# Learned estimates of DFT results for materials that may not exist (not first-principles results)

## Sr3GeO (Pm-3m), Sr vacancy, in the growth that favours it most
ML-r2SCAN with HSE06 band edges results
remark: further charges may be stable
defect formation energy with E_F halfway between the VBM and CBM: 0.44 eV

## Si4In (I4/m, No. 87)
ML-r²SCAN results
B_0: 77 GPa

## Bi (0001)/WS2 monolayer contact
ML-r2SCAN+rVV10 with HSE06 band edges results
remark: this method failed a lab check
φ_Bn: 0.31 eV

## melt-quenched amorphous (SiO2)0.55(BaO)0.26(GeO2)0.19
ML-r2SCAN+rVV10 results
remark: a learned potential made the glass
energy of formation ΔE_f: -2.84 eV per atom

## Sr4GeSiB4O14 (P1, No. 1), N at the O position
ML-r2SCAN with HSE06 band edges results
remark: further charges may be stable
acceptor ionization energy (-/0): 2.47 eV

## ScAgCaTe3 (C2/m, No. 12)
ML-r2SCAN+rVV10 results
formation energy per atom: -1.22 eV per atom

## AgNbRb2Se5 (P2_1, No. 4)
ML-HSE results
predicted energy band gap: 1.28 eV

## InY3N4 (P6_3/mmc, No. 194)
ML-r2SCAN and r2SCAN+rVV10 results
static dielectric constant κ: 22.1

## Ti3Se4 (10-10) (P6_3/m)/PtO2 (110) (Pnnm) interface
ML-r2SCAN+rVV10 results
remark: this method failed a lab check
work of separation per unit area: 3.21 J/m²

## Mn2Ti3RbF14 (C2/m, No. 12)
ML-r2SCAN+U results
predicted energy band gap: 1.18 eV

## α-potassium yttrium double tungstate, (10-1) facet, from the bulk band edges
ML-HSE results
E_vac − E_VBM: 8.29 eV

## Zr4BN3 (Pm-3m), (100) surface
an ML model of the study of adsorption in HSE06 (starting from r2SCAN's structures) results
adsorption energy E_ads of CO calculated with the HSE06 hybrid functional: -1.38 eV

## AsZnGeSi3 (P4mm, No. 99), (110) facet
ML-r²SCAN results
E_surf: 0.89 J/m²

## Y3Ge3WN9 (C2/m, No. 12), antisite N on the Ge sublattice, in the growth limit that most favours this defect
ML-r2SCAN with HSE06 band edges results
remark: further charges may be stable
defect formation energy with E_F halfway between the VBM and CBM: 5.49 eV

## Rb2OHF (P2_1/m, No. 11)
ML-r2SCAN and r2SCAN+rVV10 results
ε_∞: 2.18

## Rh3Nb9MnC4 (P3, No. 143)
ML-r²SCAN results
unscreened plasma frequency: 2.00 eV